Estimates for ideal, clean interfaces

formula  functional  separation work [J/m²]
monoclinic Ni3Sn4(001) grown on hexagonal NbN(10-12)  ML-estimated r2SCAN+rVV10  3.47